PbHfO3/PbZr0.5Sn0.5O3 on PrScO3(001)
functional: an ML model of a dielectric-dependent hybrid+SOC
remark: this method failed a lab check
conduction band offset ΔE$_c$ (positive if lower in PbHfO$_3$): -0.29 eV